At the ML-r2SCAN level, Cu3 Rh4 Ta1 in Pmmm, No. 47 shows a plasma frequency along the direction where it is lowest of 3.42 eV.

According to ML-r2SCAN, Cr2 Cu1 Ge3 Si2 in P4/nmm, No. 129 has a plasma frequency along the direction where it is lowest of 1.83 eV.

According to ML-r2SCAN, Mg8 Zn1 in I4/mmm, No. 139 has a plasma frequency along the direction where it is lowest of 7.40 eV.

According to ML-r2SCAN, Ce1 Ge4 Rh6 in P-6m2, No. 187 has a plasma frequency along the direction where it is lowest of 2.32 eV.